Estimates, from a fitted model

For each compound: ML-estimated band gap [eV]; ML-estimated enthalpy of formation from the elements [eV/atom]
Ag3SCl 1.2, -0.29
triclinic Rb4CuP2S8 [P-1] 2.2, -0.98
PbMo0.8Cr0.2O4 3.0, -1.75
Ti0.95Mo0.05S3 1.0, -1.20
Si0.8Sn0.2 0.79, 0.02
SrSiP2O8 [C2/m] 7.9, -2.96
Cs2ReH9 5.1, -0.24
La2P2CF14 7.6, -3.23
HSiBiO4 3.9, -2.00
Zn(LaO3)2 3.9, -2.52
SrTePdO6 2.0, -1.55
K4YAl3Pd2S10 2.0, -1.38
ZnIn2Se2.89Te1.11 1.7, -0.65
Ba5Mn3SnCu6S16 1.4, -1.22
CsTb9(Hg2Se9)2 1.5, -1.61
cubic Mg3Te2Au [I4132] 1.3, -0.75
BeSb 0.67, -0.03
BaLaPO5 6.7, -3.43
CsGdCdO3 [Cmcm] 3.8, -2.40
Cu1.76Tl0.25Zn1.03Sn0.98Se4 1.0, -0.48
AsGe0.96Si0.04Pt 0.70, -0.46
Cd0.2Ga0.5Sb0.8Te0.5 0.59, -0.27
Se0.4S0.6 2.2, 0.00
Y3N5 1.6, -1.35